Neural-network predictions for real and hypothetical materials (not simulated directly):

Calculations on Cs2Li2CeSe4 (space group C2/m) with ML-r2SCAN with spin–orbit coupling yield a r2SCAN band gap with spin-orbit coupling of 0.86 eV.
With ML-r2SCAN with spin–orbit coupling, we obtain for Ag2CdSnTe3S (space group Cm, No. 8) a r2SCAN band gap with spin-orbit coupling of 0.16 eV.
With ML-r2SCAN with spin–orbit coupling, we obtain for AgAlTe2 (space group P21/c) a r2SCAN band gap with spin-orbit coupling of 1.51 eV.
Calculations on ordered Rb0.2Na0.8F (space group C2/m, No. 12) with ML-r2SCAN with spin–orbit coupling yield a r2SCAN band gap with spin-orbit coupling of 6.82 eV.
With ML-r2SCAN with spin–orbit coupling, we obtain for C16H15AgBrAs3 (space group P-1, No. 2) a r2SCAN band gap with spin-orbit coupling of 2.65 eV.
Calculations on La2SnTaN5 (space group Cmc21) with ML-r2SCAN with spin–orbit coupling yield a r2SCAN band gap with spin-orbit coupling of 0.86 eV.
Calculations on K2Ra(CO3)2 (space group R-3m, No. 166) with ML-r2SCAN with spin–orbit coupling yield a r2SCAN band gap with spin-orbit coupling of 4.07 eV.
With ML-r2SCAN with spin–orbit coupling, we obtain for AuInSe2 (space group I-42m, No. 121) a r2SCAN band gap with spin-orbit coupling of 1.77 eV.